Machine-learning estimates, not calculations

[ML-estimated r2SCAN+rVV10] P-3m1 SnSe2(0001) on Fm-3m CeO2(111): W_sep = 0.5 J/m²
[ML-estimated r2SCAN+rVV10] Pm-3m PdCu3(110) on Pnma ScAlO3(001) (remark: this method failed a lab check: work of separation): W_sep = 1.6 J/m²
[ML-estimated r2SCAN+rVV10] L12 ThRh₃ (110)/orthorhombic Rh₂S₃ (001) interface (remark: this method failed a lab check: work of separation): W_sep = 3.3 J/m²
[ML-estimated r2SCAN+rVV10] Fm-3m Al(111) on Fm-3m PbS(100) (remark: this method failed a lab check: work of separation): W_sep = 0.8 J/m²
[ML-estimated r2SCAN+rVV10] orthorhombic CoB (210)/orthorhombic Cr₃C₂ (001) interface: W_sep = 4.5 J/m²
[ML-estimated r2SCAN+rVV10] B1 LaBi (100)/monoclinic Sc₂Si₂O₇ (010) interface (remark: this method failed a lab check: work of separation): W_sep = 0.8 J/m²
[ML-estimated r2SCAN+rVV10] tetragonal Mn₂Au (001)/cubic KHgF₃ (110) interface (remark: this method failed a lab check: work of separation): W_sep = 2.8 J/m²
[ML-estimated r2SCAN+rVV10] I41/a BaWO4(112) on P42/mnm ZnF2(100): W_sep = 0.9 J/m²
[ML-estimated r2SCAN+rVV10] Ccce AuSn4(001) on I4/mmm Dy2O2Te(101) (remark: this method failed a lab check: work of separation): W_sep = 0.8 J/m²
[ML-estimated r2SCAN+rVV10] rhombohedral NaBiO₃ (0001)/hexagonal GaS (0001) interface: W_sep = 0.2 J/m²
[ML-estimated r2SCAN+rVV10] orthorhombic TlAgTe (100)/rhombohedral MgPdF₆ (011̄2) interface: W_sep = 0.8 J/m²
[ML-estimated r2SCAN+rVV10] hexagonal CdS (0001)A/cubic Na₂S (111) interface: W_sep = 0.6 J/m²